PtSn4 on Ge(110) / ML-r2SCAN with HSE06 band edges (remark: this method failed a lab check) / n-type Schottky barrier height: 0.68 eV
Nb3Au2 contact on Cd2SeTe (110) / ML-r2SCAN with HSE06 band edges (remark: this method failed a lab check) / n-type Schottky barrier height: -0.16 eV
ZrRu2 contact on In2AsP (001) / ML-r2SCAN with HSE06 band edges (remark: this method failed a lab check) / n-type Schottky barrier height: -0.08 eV
LuB2 contact on Si (111), with Se segregation / ML-r2SCAN with HSE06 band edges (remark: this method failed a lab check) / n-type Schottky barrier height: 0.35 eV